1. PdK6Ga2O8 (space group No. 225): ML-r²SCAN pressure derivative of the band gap 23 meV/GPa
2. SrEuBi (space group No. 167): ML-r²SCAN magnetisation μ_0M 0.83 T